Crystal, Functional, Remark, Formation energy [eV atom⁻¹]
amorphous C54H19Zr27 at 1.839 g/cm³, ML-r2SCAN+rVV10, a learned potential made the glass, -0.2
amorphous Al/W-doped TiO2 (9 cation % Al and 5 cation % W), ML-r2SCAN+rVV10, a learned potential made the glass, -3.2
amorphous Hf29Y5.8Mg3.9O42.9N18.4, ML-r2SCAN+rVV10, a learned potential made the glass, -3.1
hafnium-nickel glass (66 at.% Hf and 34 at.% Ni), ML-r2SCAN meta-GGA, a learned potential made the glass, -0.2
"amorphous Si:H (23 at.% H, ρ = 1.372 g/cm³)", ML-r2SCAN+rVV10, a learned potential made the glass, 0.3
aluminum-cobalt glass (87 at.% Al and 13 at.% Co), ML-r2SCAN meta-GGA, a learned potential made the glass, 0.0
amorphous Sn60Si22W18 oxide, ML-r2SCAN+rVV10, a learned potential made the glass, -2.0
amorphous Hf-Y-Al-O (cation ratio Hf:Y:Al = 60:25:15), ML-r2SCAN+rVV10, a learned potential made the glass, -3.7
amorphous Hf32.7Ti4.9O36.8N25.6, ML-r2SCAN+rVV10, a learned potential made the glass, -2.8
amorphous Hf/Ta-doped Y2O3 (13 cation % Hf and 10 cation % Ta), ML-r2SCAN+rVV10, a learned potential made the glass, -3.8
amorphous Ta37La27Zr25Al11 oxide, ML-r2SCAN+rVV10, a learned potential made the glass, -3.4
amorphous Ta-Sn-Al-Si-O (cation ratio Ta:Sn:Al:Si = 52:24:16:8), ML-r2SCAN+rVV10, a learned potential made the glass, -2.8